According to ML-r2SCAN on a learned potential's paths, diffusion of interstitial Au in Au3 Bi4 Te2 (Cm, no. 8) (path: the easiest) has a migration barrier of 0.3 eV.
At the ML-DFT-r2SCAN level, Ba1 In4 Th1 (P6/mmm, no. 191) shows a ΔE_f of -0.5 eV/atom.
According to an ML model of a dielectric-dependent hybrid+SOC, the interface of SrZrO3 with PbHfO3, pseudomorphic on Ba0.5Sr0.5HfO3(001) (remark: this method failed a lab check) has a conduction band offset ΔE_c (positive if lower in SrZrO3) of -1.2 eV.
According to ML-DFT-r2SCAN, La1 Pt2 Y3 (P4/mmm, no. 123) has a ΔE_f of -0.8 eV/atom.
According to ML-DFT-r2SCAN, a neutral S vacancy (V_S) in ordered Cs0.5K0.5Cr15Se2S21 (I4/mmm, no. 139) (S-rich) has a defect formation enthalpy ΔH_f of 2.3 eV.
At the ML-r2SCAN+rVV10 level, GeH8C10IBrN2 (P2_1/c, no. 14) (remark: without LO-TO splitting) shows a highest phonon wavenumber at q = 0 (without LO–TO splitting) of 3198 cm⁻¹.
According to ML-DFT-r2SCAN, the (001) surface of LiYTa2O7 (I-4m2) has a VBM depth below vacuum of 6.3 eV.
At the ML-r2SCAN+rVV10 level, a-Se56Ge38In6 (remark: a learned potential made the glass) shows an elastic modulus (E) of 26 GPa.
At the ML-r2SCAN+rVV10 level, the (131) surface of V3SbTe2S4 (C2/m) shows an E_vac − E_F of 5.0 eV.
According to ML-DFT-r2SCAN, Li1 N4 Ta1 Zn3 (C2/m, no. 12) has a valence-band hole effective mass of 1.3 m_e.
According to ML-r2SCAN+rVV10, a-Hf0.57Al0.43O0.82N0.64 (remark: a learned potential made the glass) has a per-atom formation energy of -2.6 eV/atom.
At the ML-DFT-HSE06 level, Li incorporated on the Al sublattice (Li_Al) in orthorhombic cordierite Mg2Al4Si5O18 (remark: further charges may be stable) shows a charge-state transition level (0/-) referenced to the VBM of 1.3 eV.
According to ML-r2SCAN with HSE06 band edges, Co on Ge's site in GeSi (F-43m) (remark: further charges may be stable) has a charge-state transition level (0/-) referenced to the VBM of 0.5 eV.
At the ML-DFT-r2SCAN level, the (010) face of Ba1 S3 Th1 (Pnma, no. 62) shows a γ_surf of 0.6 J/m^2.
At the ML-DFT-r2SCAN level, F12 Li3 O1 S2 Ta3 (P4/n, no. 85) shows a static dielectric constant of 5.9.
At the ML-r2SCAN with HSE06 band edges level, Se on S's site in In2Ga4Ag6Se3S9 (P1) (in the growth that favours it most) (remark: further charges may be stable) shows a formation energy with the Fermi level at midgap of 0.0 eV.